Estimates, from a fitted model

Columns: ML-estimated atomic volume [Å³]; ML-estimated bulk modulus [gigapascals]
CaAlCCl4O: 25, 16.6
Hf4MgCu2Bi2O7: 15.1, 127
MoP2H4O3: 12.1, 19.2
N6Cl3O2: 18.1, 7.7
NaNdNiWO6 (P21): 11.7, 138
DyRh3O2: 13.3, 196
Be4Tl8Ge3F28: 16.2, 27.6
SrTi4O9: 11.5, 151
Rb2Ce3H12PbO3: 14.1, 29.1
Sm2S4O15: 13.3, 52
CsGe2Au3: 24, 48.9
TbGa2Ni2C: 14.1, 141
SrNi4P2: 14.2, 130
Rb2NbC2Te5O4: 26, 18.0
Ho2Se2O (P21/c): 21, 87
Er2V2H2Se4O17: 12.6, 62
NbGaS2: 18.6, 64
RbCoH8C4S4 (C2/c, #15): 14.3, 12.0
Rb2AgAsO4: 18.9, 36.1
SmTi6Ge6: 17.0, 126
BTi3Sb2: 16.7, 124
NaCoSeH4O6F: 10.4, 43.3
S4V2O13 (P21/c, #14): 13.5, 22.5
AlH5C7Br2O2: 14.3, 10.2
Ag3SIO4: 17.0, 43.2
LuMn4Ag3O12: 10.5, 182
Ba2OF2 (P42/nmc, #137): 21, 59
K2La4Cl9O2: 26, 37.2
DyZrBi: 26, 77
H15P6SN3O: 11.9, 11.0
NiAu2Cl8: 25, 14.9
Na16Si6Tc3As2NO10: 16.3, 49.8